Formula; Space group; Method; Electronic DOS at the Fermi energy [per eV per atom]
Pd₅Ni₂Ca₈Ba; C2/m, No. 12; ML-DFT (r2SCAN); 0.44
Rh₃As₂Te₂; C2/m, No. 12; ML-DFT (r2SCAN); 0.38
Sn₆N₅O; C2/m, No. 12; ML-DFT (r2SCAN); 0.19
SnPt₂Tb; P6₃/mmc, No. 194; ML-DFT (r2SCAN); 0.43
Fe4Ru2GaSi; P-4m2; ML-DFT (r2SCAN); 0.58
Ce₄YTe₂Mo₄SN₇; R3m, No. 160; ML-r²SCAN+rVV10; 0.44
Fe₂Rh₃Nb₄; P3̄m1, No. 164; ML-DFT (r2SCAN); 0.8
Zn₃Ni₄W; P4/mmm, No. 123; ML-DFT (r2SCAN); 0.46
AlZn₂CuLa; Imm2, No. 44; ML-DFT (r2SCAN); 0.63
Sn₇Ga; P4̄3m, No. 215; ML-DFT (r2SCAN); 0.30
SnLa₅O₂; I4/mcm, No. 140; ML-DFT (r2SCAN); 0.7
Ge₂Pd₃Cu₂; C2/m, No. 12; ML-DFT (r2SCAN); 0.33